{"formula": "Cs2GaAlTe4", "sg": "C2", "case": "(101) surface", "xc": "ML-r2SCAN+rVV10", "ionisation energy [eV]": 4.6}
{"formula": "Ir in Al at 400 K", "xc": "ML-r2SCAN", "ΔG_seg (bulk → GB) [eV]": -0.6}
{"formula": "W3Zr4", "sg": "P-1", "case": "(01-1) surface", "xc": "ML-RPBE", "ΔE_CO* (RPBE) [eV]": -2.8}
{"formula": "amorphous Mo79W7Ga7Mg7 oxide", "xc": "ML-r2SCAN", "remark": "a learned potential made the glass", "static relative permittivity": 11}